Estimated by a model fitted to DFT

Formula & Space group & System & Theory & Remark & Result \\
\hline
Si & - & $\mathrm{Mn_{i}}$-$\mathrm{Sb_{Si}}$ & ML-estimated HSE & - & E$_{bind}$ for ($\mathrm{Sb_{Si}}$-$\mathrm{Mn_{i}}$)$^{••}$ from $\mathrm{Sb_{Si}}^{•}$ + $\mathrm{Mn_{i}}^{•}$ (positive = bound) -0.22 eV \\
bulk 2H-MoS$_{2}$ & #194 & interstitial Ru diffusion, 3+ charge state & ML-r²SCAN & - & migration barrier 1.43 eV \\
α-Al2O3 & R-3c & N on O's site next to W on Al's site & ML-HSE & - & E$_{bind}$ for neutral pair from neutral constituents (positive = bound) 3.69 eV \\
monoclinic HfO$_{2}$ & - & $\mathrm{F_{i}}$-$\mathrm{B_{Hf}}$ & ML-estimated HSE & shallow levels aren't counted & (2−/3−) defect level above the top of the valence band 5.52 eV \\
m-ZrO$_{2}$ & - & $\mathrm{H_{i}}$-$\mathrm{Si_{Zr}}$ & surrogate HSE & - & E$_{bind}$ for neutral pair from neutral constituents (positive = bound) 1.09 eV \\
beta-Ga$_{2}$O$_{3}$ & - & $\mathrm{Te_{O}}$-$\mathrm{Mo_{Ga}}$ & estimated HSE & - & E$_{bind}$ for neutral pair from neutral constituents (positive = bound) 0.3 eV \\
4H-SiC & - & $\mathrm{Mn_{i}}$-$\mathrm{Be_{Si}}$ & estimated HSE & - & E$_{bind}$ for ($\mathrm{Be_{Si}}$-$\mathrm{Mn_{i}}$)′ from $\mathrm{Be_{Si}}$′′ + $\mathrm{Mn_{i}}^{•}$ (positive = bound) 2.4 eV \\
AlN & - & $\mathrm{Cl_{i}}$-$\mathrm{Hf_{Al}}$ & estimated HSE & - & E$_{bind}$ for ($\mathrm{Hf_{Al}}$-$\mathrm{Cl_{i}}$)$^{•}$ from $\mathrm{Hf_{Al}}^{•}$ + $\mathrm{Cl_{i}}^{×}$ (positive = bound) 0.63 eV \\
zinc blende ZnS & - & $\mathrm{Mg_{Zn}}$-$\mathrm{Ge_{Zn}}$ & ML-predicted HSE & - & E$_{bind}$ for Fermi level in the middle of the gap (positive = bound) 0.1 eV \\
Ge & - & $\mathrm{Li_{Ge}}$-$\mathrm{Ga_{Ge}}$ & ML-predicted HSE & shallow levels aren't counted & (−/2−) defect level above the top of the valence band 0.26 eV \\
BAs & F-43m & Ni migration by the interstitial mechanism, zinc-blende, charge +2 & ML-r²SCAN & - & migration barrier 1.64 eV \\
ordered Hf$_{0.5}$Zr$_{0.5}$O$_{2}$ & #7 & $\mathrm{K_{Hf}}$-$\mathrm{Ga_{Zr}}$, long-range-ordered alloy & ML-predicted HSE & - & E$_{bind}$ for neutral pair from neutral constituents (positive = bound) 1.61 eV \\
GaN & - & $\mathrm{Ti_{Ga}}$-$\mathrm{Te_{N}}$ & surrogate HSE & - & E$_{bind}$ for ($\mathrm{Te_{N}}$-$\mathrm{Ti_{Ga}}$)$^{•}$ from $\mathrm{Te_{N}}^{•}$ + $\mathrm{Ti_{Ga}}^{×}$ (positive = bound) 0.51 eV \\
zinc-blende GaAs & F-43m & W on Ga's site next to a vacancy of Ga & ML-estimated HSE & - & E$_{bind}$ for Fermi level at the valence band maximum (positive = bound) 1.01 eV \\
Si$_{2}$N$_{2}$O & #36 & $\mathrm{H_{i}}$-$\mathrm{Sb_{Si}}$ & ML-HSE & - & E$_{bind}$ for ($\mathrm{Sb_{Si}}$-$\mathrm{H_{i}}$)$^{••}$ from $\mathrm{Sb_{Si}}^{•}$ + $\mathrm{H_{i}}^{•}$ (positive = bound) -0.65 eV \\
Y2O3 & Ia-3 & Cl migration by the interstitial mechanism, bixbyite, charge +1 & estimated r²SCAN & - & migration barrier 1.67 eV \\